{"formula": "Ti(101̄1)/1L-Bi₂Te₃", "xc": "ML-r2SCAN+rVV10", "unrelaxed W_sep [J/m^2]": 4.11}
{"formula": "monolayer InSe on VSe2", "xc": "ML-r2SCAN+rVV10", "unrelaxed W_sep [J/m^2]": 0.25}
{"formula": "monolayer PdSe2 on NbS2", "xc": "ML-r2SCAN+rVV10", "unrelaxed W_sep [J/m^2]": 0.33}
{"formula": "ZrN(100)/1L-WSi₂N₄", "xc": "ML-r2SCAN+rVV10", "unrelaxed W_sep [J/m^2]": 0.61}
{"formula": "V(110)/1L-α-In₂Se₃ (octahedral In down)", "xc": "ML-r2SCAN+rVV10", "unrelaxed W_sep [J/m^2]": 6.05}
{"formula": "monolayer WSSe (S side down) on Zn(10-10)", "xc": "ML-r2SCAN+rVV10", "unrelaxed W_sep [J/m^2]": 0.42}
{"formula": "NbSe₂/1L-WS₂", "xc": "ML-r2SCAN+rVV10", "unrelaxed W_sep [J/m^2]": 0.30}
{"formula": "PtTe/1L-WSSe (Se side down)", "xc": "ML-r2SCAN+rVV10", "unrelaxed W_sep [J/m^2]": 0.33}
{"formula": "HfN(100)/1L-PdSe₂", "xc": "ML-r2SCAN+rVV10", "unrelaxed W_sep [J/m^2]": 3.71}
{"formula": "1T-TaSe₂/1L-GaS", "xc": "ML-r2SCAN+rVV10", "unrelaxed W_sep [J/m^2]": 0.26}
{"formula": "AuAl₂(111)/1L-SnS₂", "xc": "ML-r2SCAN+rVV10", "unrelaxed W_sep [J/m^2]": 3.06}
{"formula": "TiN(100)/1L-phosphorene", "xc": "ML-r2SCAN+rVV10", "unrelaxed W_sep [J/m^2]": 0.93}